Estimated by a model fitted to DFT

Q: What does ML-r2SCAN+rVV10 give for V₃Si(110) (Pm3̄n) on Ni₃S₂(011̄2) (R32)?
A: The work per unit area to separate the interface into two free surfaces is 4.66 J/m².

Q: What does ML-r2SCAN+rVV10 give for ZrIr₃(111) (Pm3̄m) on CaCO₃(101̄4) (R3̄c) (remark: this method failed a lab check: work of separation)?
A: The work per unit area to separate the interface into two free surfaces is 1.06 J/m².

Q: What does ML-r2SCAN+rVV10 give for Li₂O(111) (Fm3̄m) on Na₂O(111) (Fm3̄m)?
A: The work per unit area to separate the interface into two free surfaces is 0.65 J/m².

Task: estimate the ML-r2SCAN+rVV10 result for the Ir(111)/Ti-terminated 312 MAX-structured Ti₃SiC₂(0001) interface (remark: this method has passed no lab check, and failed one on pairs that react).
Answer: reversible work per unit area to separate the interface into two free surfaces 6.11 J/m²

Task: estimate the ML-r2SCAN+rVV10 result for Al(001) on Y2SiO5(001) (X2 oxyorthosilicate structure) (remark: this method failed a lab check: a work of adhesion's change between two substrates).
Answer: reversible work per unit area to separate the interface into two free surfaces 0.91 J/m²

Q: What does ML-r2SCAN+rVV10 give for Fm-3m Co2FeAl(111) on Im-3m Cr(100)?
A: The work per unit area to separate the interface into two free surfaces is 4.55 J/m².

Task: estimate the ML-r2SCAN+rVV10 result for ZrO₂(110) (Pca2₁) on TiO₂(101) (I4₁/amd).
Answer: work per unit area to separate the interface into two free surfaces 1.85 J/m²

Task: estimate the ML-r2SCAN+rVV10 result for Hf₅Si₃(101̄0) (P6₃/mcm) on Pt(110) (Fm3̄m).
Answer: work per unit area to separate the interface into two free surfaces 6.19 J/m²

Q: What does ML-r2SCAN+rVV10 give for PtSi(011) (Pnma) on AgBr(111) (Fm3̄m) (remark: this method failed a lab check: work of separation)?
A: The work per unit area to separate the interface into two free surfaces is 0.99 J/m².

Q: What does ML-r2SCAN+rVV10 give for Pt(111) on OsO2(110) (rutile structure) (remark: this method has passed no lab check, and failed one on pairs that react)?
A: The reversible work per unit area to separate the interface into two free surfaces is 1.98 J/m².

Task: estimate the ML-r2SCAN+rVV10 result for ScB₂(0001) (P6/mmm) on CaHCl(001) (P4/nmm) (remark: this method failed a lab check: work of separation).
Answer: work per unit area to separate the interface into two free surfaces 0.59 J/m²

Task: estimate the ML-r2SCAN+rVV10 result for ThTe(100) (Pm3̄m) on BeTe(110) (F4̄3m) (remark: this method failed a lab check: work of separation).
Answer: work per unit area to separate the interface into two free surfaces 2.09 J/m²

Q: What does ML-r2SCAN+rVV10 give for CoGe₂(110) (Cmce) on NbB(010) (Cmcm)?
A: The work per unit area to separate the interface into two free surfaces is 4.45 J/m².

Task: estimate the ML-r2SCAN+rVV10 result for P-3m1 Ni2In3(01-11) on Pm-3m LaZn(111).
Answer: work per unit area to separate the interface into two free surfaces 2.25 J/m²

Task: estimate the ML-r2SCAN+rVV10 result for Ti(101̄0) (P6₃/mmc) on BiF₃(010) (Pnma) (remark: this method failed a lab check: work of separation).
Answer: work per unit area to separate the interface into two free surfaces 3.11 J/m²

Q: What does ML-r2SCAN+rVV10 give for P21/c MoO2(10-1) on F-43m BAs(110) (remark: this method failed a lab check: work of separation)?
A: The work per unit area to separate the interface into two free surfaces is 2.68 J/m².